Estimates for ideal, clean interfaces

Co2FeAl(111)/BaMg2As2(0001) interface | surrogate r2SCAN+rVV10 (remark: this method failed a lab check: work of separation) | interface separation energy: 1.81 J/m2
In(110)/Pd3P2S8(0001) interface | surrogate r2SCAN+rVV10 (remark: this method failed a lab check: work of separation) | interface separation energy: 0.19 J/m2
I4/mcm Ta2B(101) on Pm-3m ScRh3(100) | surrogate r2SCAN+rVV10 | interface separation energy: 5.56 J/m2
Zr3Te(100)/BiOCl(001) interface | surrogate r2SCAN+rVV10 (remark: this method failed a lab check: work of separation) | interface separation energy: 0.96 J/m2